Surrogate-model predictions for materials that may not exist (not first-principles results):

[ML-r²SCAN] InNi3La4 (Pmm2): ratio of absorption cross-section to particle volume for a small sphere suspended in water at wavelengths of 400 to 700 nm = 16.7 μm²/μm³
[ML-r²SCAN] In2PdMg6 (C2/m): absorptive part of the interband relative permittivity at 5 eV = 1.85
[ML-r2SCAN+U shifted to the HSE06 gap] TlKUCl6 (P-31c): α_direct at λ = 589 nm = 0.0 per μm
[ML-r²SCAN] CuGa2MgHfLa (C2): reflectance at 550 nm = 52.1 %
[ML-r²SCAN] Nb4Li2O11 (Cmc21): longitudinal g_max = 69 mV m/N
[ML-r²SCAN] V13BiAs9 (P-6m2): absorptive part of the interband relative permittivity at 0.5 eV = 63
[ML-r²SCAN] W5Si4 (Cmce): ρ_calc = 13.4 g/cm³
[ML-r²SCAN] Ca2Ru4Sn3Bi (P-4m2): lightness (L*) = 76.7